Surrogate-model predictions

ML-predicted r²SCAN+rVV10 predicts that Rh2P (111) on a Ti (0001) substrate has an ideal work of separation of 4.47 J/m². ML-predicted r²SCAN+rVV10 predicts that Nb (110) on a fcc Co (100) substrate has an ideal work of separation of 4.83 J/m². ML-predicted r²SCAN+rVV10 predicts that Cmcm SrSn(001) on Cmmm Nb5B6(010) has an ideal work of separation of 2.31 J/m². ML-predicted r²SCAN+rVV10 gives LiZn (100) on a TaNi2 (001) substrate an ideal work of separation of 3.57 J/m². ML-predicted r²SCAN+rVV10 gives PrMg (111) on a VRh3 (111) substrate an ideal work of separation of 3.42 J/m². ML-predicted r²SCAN+rVV10 gives BaNb4O6 (001) on a CaMg2As2 (10-11) substrate (remark: this method failed a lab check: work of separation) an ideal work of separation of 1.34 J/m². ML-predicted r²SCAN+rVV10 predicts that Pt2Si (100) on a V3B4 (001) substrate has an ideal work of separation of 3.99 J/m². ML-predicted r²SCAN+rVV10 gives Ba(110) on TaC(110) (rock salt structure) (remark: this method has passed no lab check, and failed one on pairs that react) an ideal work of separation of 2.56 J/m². ML-predicted r²SCAN+rVV10 predicts that RhSi (100) on a Sc3InN (100) substrate has an ideal work of separation of 3.57 J/m². ML-predicted r²SCAN+rVV10 gives Ir(111) on NiSi(210) (MnP structure) (remark: this method has passed no lab check, and failed one on pairs that react) an ideal work of separation of 4.1 J/m². ML-predicted r²SCAN+rVV10 gives Ir2Si (010) on a cubic ZnS (110) substrate (remark: this method failed a lab check: work of separation) an ideal work of separation of 1.44 J/m². ML-predicted r²SCAN+rVV10 gives I4/mcm W2B(101) on P6/mmm YGa2(0001) an ideal work of separation of 3.41 J/m². ML-predicted r²SCAN+rVV10 predicts that Mo3Ga (111) on a PrH2 (111) substrate has an ideal work of separation of 2.93 J/m². ML-predicted r²SCAN+rVV10 predicts that SiO2 (001) (I-42d) on a Ca2Si (001) substrate has an ideal work of separation of 2.47 J/m². ML-predicted r²SCAN+rVV10 predicts that Cmcm VB(010) on Pnma SrCO3(001) (remark: this method failed a lab check: work of separation) has an ideal work of separation of 1.57 J/m². ML-predicted r²SCAN+rVV10 gives Sr (111) in contact with C49-structured HfSi2 (111) (remark: this method has passed no lab check, and failed one on pairs that react) an ideal work of separation of 1.93 J/m². ML-predicted r²SCAN+rVV10 gives Rh2P (100) on a RuB2 (110) substrate an ideal work of separation of 4.74 J/m². ML-predicted r²SCAN+rVV10 gives TmTl (100) on a Ni3Sn4 (20-1) substrate an ideal work of separation of 2.98 J/m². ML-predicted r²SCAN+rVV10 gives AlInAs2 (112) [zincblende (110)] on a Sr2SnS4 (100) substrate an ideal work of separation of 0.59 J/m². ML-predicted r²SCAN+rVV10 predicts that I4/mcm SrS2(001) on P4/nmm BaHCl(001) has an ideal work of separation of 0.43 J/m². ML-predicted r²SCAN+rVV10 gives Ti3InN (111) on a Ba2TiSi2O8 (110) substrate (remark: this method failed a lab check: work of separation) an ideal work of separation of 1.91 J/m². ML-predicted r²SCAN+rVV10 predicts that Mo2B (101) on an ErMg (111) substrate has an ideal work of separation of 3.4 J/m². ML-predicted r²SCAN+rVV10 predicts that P42/mnm MoO2(101) on Fd-3m YNi2(111) has an ideal work of separation of 3.33 J/m². ML-predicted r²SCAN+rVV10 gives TaGe2 (10-11) on a ZrS (001) substrate an ideal work of separation of 1.02 J/m².